To the reader: each result here is what a machine-learned model estimates the named functional would give, not a calculation or measurement. Some random noise has been added.

Entry for the Hf₃Si₂ (U3Si2 type)/silicon(111) interface with Bi on a host lattice site (remark: an idealized interface): estimated DFT-r2SCAN segregation energy (dopant energy at the best interface site minus that inside the semiconductor) = -0.9 eV.
Q: What is the estimated DFT-r2SCAN segregation energy for interstitial Zr at the junction of ZrPt₃ and SiGe(110) (remark: an idealized interface)? A: -1.94 eV.
Method: estimated DFT-r2SCAN; property: segregation energy (final minus initial energy as the dopant leaves the semiconductor interior for the best interface site); structure: the Li_i defect sitting between the LaGa₂ film and the silicon(110) surface (remark: an idealized interface); value: -0.5 eV.
Checked the estimated DFT-r2SCAN dopant segregation energy (best interface site relative to the semiconductor interior, negative if the interface is preferred) for an interstitial Zn atom at the interface between tungsten monoboride and silicon(001) (remark: an idealized interface) and got -1.93 eV.
The dopant segregation energy (best interface site relative to the semiconductor interior, negative if the interface is preferred) for the F_i defect at the SiGe(001) face beneath a layer of amorphous Ca₀.₈Ge₀.₂O₁.₂ (remark: an idealized interface; a learned potential made the glass), according to estimated DFT-r2SCAN, is -1.5 eV.
The entry for Pd at an interstitial site located at the silicon(110)/Zr₅Ge₃ boundary (remark: an idealized interface) records the estimated DFT-r2SCAN minimum segregation energy (interface minus semiconductor interior, at the most favourable site) as -2.00 eV.
